Machine-learning estimates, not calculations

With ML-HSE06, we obtain for vacancy-assisted La on Ga sites (with V_Ga) carrying total charge -3 in Ga2O3 (β-phase) an energy barrier for diffusion (excluding formation) of 2.25 eV.
Calculations on an As atom occupying a C site next to Sb in place of one C atom in 4H-SiC with ML-predicted HSE06 (remark: shallow levels aren't counted) yield an energy of the +1/0 transition above the valence band top of 3.09 eV.
Calculations on Be occupying one Zr site in the first coordination shell of a vacant O site in monoclinic ZrO2 with ML-HSE06 yield a binding energy (positive if they attract) (Be_Zr(-2) + v_O(0) → Be_Zr–v_O(-2)) of 0.25 eV.
With surrogate HSE06, we obtain for an empty O lattice site adjacent to N at an interstitial site in monoclinic HfO2 (remark: shallow levels aren't counted) a transition level above valence band (+4/+3) of 1.29 eV.